Machine-learning estimates, not calculations

Compound & Method & Remark & Work of separation [J/m²] \\
\hline
P63/mmc PtSb(10-10) on P-3m1 SnSe2(0001) & ML-predicted r2SCAN+rVV10 & this method failed a lab check: work of separation & 0.3 \\
orthorhombic PdSi(101) deposited on tetragonal Hf2Si(211) & ML-predicted r2SCAN+rVV10 & - & 3.2 \\